orthorhombic CuAg2As3Se5S4 in Amm2 was studied in ML-DFT-HSE06, where its high-frequency dielectric constant equals 7.26.
monoclinic rubidium tungsten sulfide Rb4WS5 in P21/m was studied in ML-DFT-r2SCAN, where its r2SCAN high-frequency relative permittivity equals 3.88.
monoclinic strontium manganese tantalum oxide Sr3Mn2TaO9 in C2/m was studied in ML-DFT-HSE06, where its high-frequency dielectric constant equals 6.94.
Within ML-r2SCANh, tetragonal ScGeSbO6 in P42nm is found to have a high-frequency dielectric constant of 3.99.
Within ML-DFT-r2SCAN, tetragonal CuBSe2 in I-42d is found to have a r2SCAN high-frequency relative permittivity of 8.9.
Within ML-DFT-r2SCAN, tetragonal sodium zinc telluride Na2ZnTe2 in I4/mmm is found to have a r2SCAN high-frequency relative permittivity of 5.72.
rhombohedral calcium ruthenium fluoride CaRuF6 in R-3 was studied in ML-DFT-HSE06, where its high-frequency dielectric constant equals 2.22.
Within ML-DFT-r2SCAN, monoclinic rubidium copper thorium oxide Rb2CuThO4 in P21 is found to have a r2SCAN high-frequency relative permittivity of 3.88.
In3AuSe5 in Cmcm was studied in ML-DFT-r2SCAN, where its r2SCAN high-frequency relative permittivity equals 10.3.
Within ML-DFT-r2SCAN, orthorhombic calcium lanthanum bismuth oxide Ca2LaBiO6 in Pna21 is found to have a r2SCAN high-frequency relative permittivity of 4.15.
Ba2AsCl in R-3m was studied in ML-DFT-r2SCAN, where its high-frequency dielectric constant equals 5.29.
Within ML-r2SCAN+U and HSE06, monoclinic barium titanium oxide Ba7Ti4O12 in P21/c is found to have a high-frequency dielectric constant of 5.51.
Na2LiGaP2 in Ibam was studied in ML-DFT-HSE06, where its high-frequency dielectric constant equals 6.66.
Within ML-DFT-HSE06, trigonal strontium aluminum tungsten oxide Sr3Al2WO9 in P-3m1 is found to have a high-frequency dielectric constant of 3.95.
Within ML-DFT-r2SCAN, triclinic CeCdAsPO8 in P-1 is found to have a r2SCAN high-frequency relative permittivity of 4.04.
K2Pt(CN)4 in Pccn was studied in ML-DFT-r2SCAN, where its high-frequency dielectric constant equals 2.67.
Within ML-DFT-HSE06, monoclinic indium cobalt sulfide In3CoS6 in P21/m is found to have a high-frequency dielectric constant of 7.79.
Within ML-DFT-HSE06, tetragonal barium magnesium cobalt nitride BaMg4Co2N4 in P4/ncc is found to have a high-frequency dielectric constant of 6.54.
tetragonal aluminum tantalum oxide AlTaO4 in I41md was studied in ML-DFT-HSE06, where its high-frequency dielectric constant equals 4.07.
Within ML-DFT-HSE06, orthorhombic potassium scandium cadmium selenide KScCdSe3 in Cmcm is found to have a high-frequency dielectric constant of 5.67.
monoclinic Li2Ca6Zn3ZrS12 in Cm was studied in ML-DFT-r2SCAN, where its r2SCAN high-frequency relative permittivity equals 5.26.
Rb2YReN4 in Pc was studied in ML-r2SCANh, where its high-frequency dielectric constant equals 4.13.
rhombohedral radium iridium niobium oxide Ra4Ir3NbO12 in R-3m was studied in ML-DFT-r2SCAN, where its high-frequency dielectric constant equals 7.66.
Within ML-DFT-r2SCAN, tetragonal Sr2FeScAsO3 in P4/nmm is found to have a high-frequency dielectric constant of 7.50.